Q: What does ML-r2SCAN give for AgCrSnSe4 [Imma]?
A: The ε_elec from r2SCAN is 11.4.

Task: estimate the ML-r2SCAN result for CaPt6Ga4 [P-6m2].
Answer: shear modulus 50 GPa

Task: estimate the ML-r2SCAN+rVV10 with HSE06 band edges result for P4/mmm TiAlN2(001) [rock salt (100)] on F-43m BAs(110) (remark: this method failed a lab check).
Answer: n-SBH 1.47 eV

Task: estimate the ML-r2SCAN result for the a-SiO2/a-HfO2 interface with Yb–Zr oxide interlayer (cation ratio 50:50, total cation dose 3.6×10¹⁴ cm⁻²) (remark: a learned potential made the glass; this method failed a lab check; the HfO2 is largely crystalline).
Answer: ΔV_T -0.148 V

Task: estimate the ML-r2SCAN with hybrid band edges result for the 1L-MoS2–amorphous GeO2 interface (remark: a learned potential made the glass; this method failed a lab check).
Answer: conduction band offset E_c(GeO2) − E_c(MoS2) 0.81 eV

Q: What does ML-r2SCAN give for a (1-13)-oriented Mn7Ga2O10 surface [P-1]?
A: The ionization energy is 4.02 eV.

Q: What does ML-r2SCAN, quasi-harmonic to first order give for Ba10Hf3Be10Ru2O30 [P-1]?
A: The direction-averaged linear expansion coefficient α_L(300 K) computed with the r2SCAN functional is 8.8 ppm/°C.

Q: What does ML-r2SCAN+rVV10 with HSE06 band edges give for the BaS3(001)/cubic CdS(110) heterojunction?
A: The valence band offset E_v(BaS3) − E_v(CdS) is 0.04 eV.

Task: estimate the ML-r2SCAN result for the (100) surface of Co5Ni3B [Cmcm].
Answer: E_surf 2.43 J/m2

Q: What does ML-r2SCAN give for a dilute S solute in face-centered cubic Au?
A: The ΔH_sol (elemental solute reference) is 1.44 eV.

Q: What does ML-r2SCAN give for LiAg2PS4 [I-42m]?
A: The average lattice thermal conductivity κ_L at room temperature without isotope scattering (Boltzmann transport equation, r2SCAN) is 0.71 W/mK.

Q: What does ML-r2SCAN give for a (01-13)-oriented FeNb3N4 surface [P-3m1]?
A: The vacuum work function is 3.72 eV.